To the reader: each result here is what a machine-learned model estimates the named functional would give, not a calculation or measurement. Some random noise has been added.

Surrogate HSE06 hybrid DFT pair binding energy for neutral pair from neutral constituents (positive if bound) for Co on Ge's site next to Sb on Ge's site in diamond-cubic Ge (Fd-3m): about 1.4 eV.
Using surrogate HSE06 hybrid DFT, we find that the interstitial binding energy (relative to the existing neutral cluster and a distant neutral interstitial, positive if bound) for interstitial titanium attached to the vacancy-dopant cluster Ga2V in Ge (germanium) is 2.4 eV.
Evaluating the pairing energy (> 0 is attractive) for neutral pair from neutral constituents for Nb on Si's site next to Te on Si's site in diamond cubic Si (Fd-3m) with surrogate HSE06 hybrid DFT gives 1.5 eV.
Surrogate HSE06 hybrid DFT predicts the E_bind (positive = bound) for neutral pair from neutral constituents for a defect pair of Pt at an interstitial site and a substitutional Li dopant in diamond-cubic germanium (No. 227) to be about 3.6 eV.
In surrogate HSE06 hybrid DFT, the pair binding energy (> 0 is attractive) for neutral defects associated with a substitutional manganese dopant paired with a substitutional gallium dopant in germanium is 0.1 eV.
Entry for a pair made of a nitrogen substitutional on germanium and an aluminum substitutional on silicon (N_Ge–Al_Si) in zincblende Si0.5Ge0.5 (ordered alloy structure): surrogate HSE06 hybrid DFT E_bind for neutral pair from neutral constituents (positive means attraction) = 1.93 eV.
The surrogate HSE06 hybrid DFT value of the E_bind (neutral pair from neutral constituents, energy released on pairing) for Re on Ge's site next to interstitial Cu in diamond-cubic Ge (Fd-3m) is 1.1 eV.
